Calculated results with some random noise added

| compound | symmetry | case | theory | remark | result |
|---|---|---|---|---|---|
| wurtzite GaN | - | substitutional Ca on the Ga site in the first coordination shell of one Ga atom in an interstitial position | approximate HSE06 | - | location of ε(+2/0) above the valence band edge 2.34 eV |
| rutile SnO2 | P42/mnm | Zn_Sn substitutional defect and the Zn-on-Sn substitution on neighbouring sites | approximate HSE06 | Zn_Sn–Zn_Sn(-4) may not be converged | transition level above valence band (-3/-4) 2.9 eV |
| wurtzite AlN | P63mc | Li_Al substitutional defect with one Y atom in place of a host Al atom as its nearest neighbour | approximate HSE06 | the host may rearrange around Li_Al–Y_Al(+1) | ε(+1/-1) above the valence band maximum 1.26 eV |
| sphalerite ZnSe | - | Se vacancy | approximate HSE06 | - | +2/0 thermodynamic level (from VBM) 0.82 eV |